C10H2Cl4F3CrO2 [P-1, #2] / ML-r2SCAN+rVV10 / conduction-band effective mass: 11 m_e
orthorhombic KAuO2(010)/cubic ZnS(110) / ML-r2SCAN+rVV10 (remark: this method failed a lab check) / W_sep: 0.2 J/m²